Machine-learning estimates (not first-principles results).

When MgLa$_{6}$Te$_{8}$ (Fm$\bar{3}$m, no. 225) is calculated with ML-r²SCAN+rVV10, the interband ε2 (2 eV) is 1.86. When ZnNiCa (Pnma, no. 62) is calculated with ML-r²SCAN, the interband ε2 (2 eV) is 17.5. We ran ML-r²SCAN on Ti2In2Zn (I4/mmm) and found that its interband ε2 (2 eV) is 20.3. When BaIr8P4 (I4/m) is calculated with ML-r²SCAN, the interband ε2 (2 eV) is 21.7. When RhNi$_{2}$Sc$_{4}$ (R$\bar{3}$m, no. 166) is calculated with ML-r²SCAN, the interband ε2 (2 eV) is 12.5. When ZnPt$_{4}$Y$_{2}$Sb$_{3}$ (P$\bar{4}$m2, no. 115) is calculated with ML-r²SCAN, the interband ε2 (2 eV) is 13.2. We ran ML-r²SCAN on Sc$_{2}$Y$_{3}$S$_{7}$ (C2/m, no. 12) and found that its interband ε2 (2 eV) is 0.72. We ran ML-r²SCAN on Sr8CuAg7SnAu7 (Pnma) and found that its interband ε2 (2 eV) is 12.8. When WHf$_{3}$C$_{4}$ (R$\bar{3}$m, no. 166) is calculated with ML-r²SCAN, the interband ε2 (2 eV) is 10.9. When Sn$_{3}$AuCu$_{4}$Y$_{2}$ (P$\bar{4}$m2, no. 115) is calculated with ML-r²SCAN, the interband ε2 (2 eV) is 11.9. We ran ML-r²SCAN+rVV10 on Bi$_{5}$Se$_{5}$S$_{2}$ (C2/m, no. 12) and found that its interband ε2 (2 eV) is 12.5. When BeNi$_{4}$Sr$_{2}$Sb$_{3}$ (Cm, no. 8) is calculated with ML-r²SCAN, the interband ε2 (2 eV) is 10.5. We ran ML-r²SCAN on Ga2Rh3SAs4 (P-4m2) and found that its interband ε2 (2 eV) is 16.3. When Cu$_{8}$Ti$_{3}$Ca (P3m1, no. 156) is calculated with ML-r²SCAN, the interband ε2 (2 eV) is 17.0. We ran ML-r²SCAN on BaAl$_{3}$Cu$_{5}$P$_{3}$Rh (P4mm, no. 99) and found that its interband ε2 (2 eV) is 12.7. When PtRhMo$_{2}$ (Cmmm, no. 65) is calculated with ML-r²SCAN, the interband ε2 (2 eV) is 39.4. We ran ML-r²SCAN on NPtSn$_{2}$Ge (I4mm, no. 107) and found that its interband ε2 (2 eV) is 17.1. We ran ML-r²SCAN on Mg14ZrSi (Amm2) and found that its interband ε2 (2 eV) is 20.1. When Li15Hf12Sn4Pt (P4/mmm) is calculated with ML-r²SCAN, the interband ε2 (2 eV) is 17.9. We ran ML-r²SCAN on RhPt$_{2}$Cr (I$\bar{4}$m2, no. 119) and found that its interband ε2 (2 eV) is 29.0. When Ir$_{3}$RhY$_{2}$P$_{4}$ (P$\bar{4}$m2, no. 115) is calculated with ML-r²SCAN, the interband ε2 (2 eV) is 14.3. When Rh$_{9}$Y$_{3}$Ge$_{2}$Sb$_{3}$ (P2/m, no. 10) is calculated with ML-r²SCAN, the interband ε2 (2 eV) is 18.2. We ran ML-r²SCAN on ZrHf$_{4}$N$_{5}$ (I4/m, no. 87) and found that its interband ε2 (2 eV) is 1.12. When LaYSc4S6 (Cmm2) is calculated with ML-r²SCAN, the interband ε2 (2 eV) is 2.52.